Surrogate-model predictions

We ran ML-estimated HSE06 on As at an O site paired with B on the Hf site in monoclinic HfO2 and found that its binding energy evaluated at the conduction band's bottom is 0.95 eV.